Learned estimates of DFT results for known or invented materials.

CsRbNa₂Li₁₂Si₄O₁₆ [I4/m] by ML-r2SCAN meta-GGA -> optical permittivity ε_opt 2.6
NaLi₂(NH₂)₃ [Cmcm] by ML-r2SCAN+rVV10 -> effective mass of a hole (m*h) 2.2 m_0
amorphous germanium-arsenic-tellurium-selenium (4 at.% Ge, 10 at.% As, 54 at.% Te and 32 at.% Se) by ML-r2SCAN with HSE06's shift (remark: a learned potential made the glass; this method failed a lab check) -> predicted Tauc band gap 0.7 eV
HfTe₂/single-layer MoSSe (Se side down) contact by ML-r2SCAN+rVV10 with HSE06 band edges (remark: this method failed a lab check) -> Schottky barrier height for electrons 1.2 eV
CaYMgZn [R-3m] by ML-r2SCAN, quasi-harmonic to first order -> r2SCAN-calculated average linear thermal expansivity at room temperature 17 10⁻⁶/K
V9Cd2Tl2Al2C5 [Pccm] by ML-r2SCAN meta-GGA -> K0 121 GPa
Ti₃Nb₃Si₂C₃ [P4/nbm], neutral missing Si atom, Si-rich conditions by ML-r2SCAN meta-GGA -> formation enthalpy 1.9 eV
Nb₃Se₄ contact on Si(110) by ML-r2SCAN meta-GGA -> interface energy 1.0 J m⁻²
(122) Ti₃Ge₁₃ surface [Amm2] by ML-r2SCAN meta-GGA -> surface energy σ 1.0 J m⁻²
Sr₂NiP [R3m] by ML-r2SCAN+rVV10 -> ħω_p 3.2 eV
(100) Cs₂ZrSnSe₃S₄ surface [Pbcm] by an ML model of the study of adsorption in HSE06+D4 (starting from r2SCAN+rVV10's structures) -> ΔE_ads(CO) at the HSE06-D4 level -0.2 eV
Ta(110)/Sb₂Se₃(100) junction by ML-r2SCAN+rVV10 (remark: this method failed a lab check) -> work of separation 3.0 J m⁻²